Machine-learning estimates, not calculations

Within ML-HSE06, a complex of aluminum substituting for hafnium and a Fe_i interstitial in monoclinic HfO2 (remark: shallow levels aren't counted) is found to have a (+3/+2) level measured from the valence band maximum of 0.9 eV.